Approximate values: calculated results with some random noise added.

If you need the energy on the As site in the first atomic layer of GaAs relative to the main interface site for nitrogen substituted for arsenic or phosphorus at the interface between In0.5Ga0.5P and the GaAs(001) substrate (impurity sheet density 1.56×10¹⁴ cm⁻²), approximate DFT-HSE06 gives about 0.10 eV.
Entry for bismuth substituted for arsenic or phosphorus at the interface between In0.5Ga0.5As and the InP(001) substrate (impurity sheet density 1.43×10¹⁴ cm⁻²): approximate DFT-HSE06 band offset shift (In0.5Ga0.5As − InP) = about 0.01 eV.
We consider Cu-vacancy-assisted migration of Cu-site Si in Cu (copper), for which the approximate DFT-r2SCAN diffusion activation energy Q is about 1.53 eV.
The metastable (0/-) defect level below the bottom of the conduction band that approximate DFT-HSE06 assigns to F on O's site next to Ga on Al's site in θ-Al2O3 (C2/m) is about 1.7 eV.
The approximate DFT-r2SCAN functional places the binding energy of the complex for (Al_Y–Al_Y)[-] formed from Al_Y[-] + Al_Y[0] (positive means attraction) for Al substituting for Y adjacent to Al substituting for Y in cubic yttrium(III) oxide (Ia-3) at 0.26 eV.
Q: What is the approximate DFT-HSE06 (0/-) defect level below the bottom of the conduction band for Be on Al's site next to Li on Al's site in wurtzite AlN (P63mc)? A: 4.97 eV.
Q: What is the approximate r2SCAN+rVV10 with HSE06 band edges Schottky barrier height for holes for P-6m2 TaN(11-20) on C2/c Nb2O5(100) (remark: this method failed a lab check: a barrier's change between two metals on one substrate)? A: 3.8 eV.
Note on the AlN/GaN(0001) heterostructure with an interfacial N atom replaced by Te (impurity sheet density 2.85×10¹⁴ cm⁻²): site-energy difference ΔE (AlN interior − GaN interior) with approximate DFT-HSE06 is 1.10 eV.
The ΔEc (film relative to the substrate) for a film of P2_1/c bismuth oxide (11-1) on P-3m1 magnesium bromide (0001), according to approximate r2SCAN+rVV10 with HSE06 band edges, is about 0.26 eV.
This section concerns F substituting for O adjacent to an O monovacancy in rhombohedral lanthanum aluminum oxide, whose lowest total energy found for defects 4.03 Å apart minus that of the nearest pair in the +3 charge state in approximate DFT-r2SCAN is 0.04 eV.
The bulk-to-interface segregation energy ΔE_seg (Si0.75Ge0.25 bulk reference) for substitutional Sb on Ge or Si sites at the Si0.75Ge0.25/Si(110) interface (impurity sheet density 0.6×10¹⁴ cm⁻²) (remark: the alloy is an ordered stand-in), according to approximate DFT-r2SCAN, is 0.02 eV.
Next is a vacancy of Zn next to interstitial H in ZnTe (F-43m) (remark: v_Zn–H_i(-3) is lower with its parts further apart), where approximate DFT-r2SCAN puts the metastable (2-/3-) defect level above the top of the valence band at about 1.35 eV.
For the Schottky barrier height for holes for an Im-3m tungsten(110)/F-43m ScPtSb(110) stack (remark: this method failed a lab check: a barrier's change between two metals on one substrate), the approximate r2SCAN+rVV10 with HSE06 band edges value is 0.29 eV.
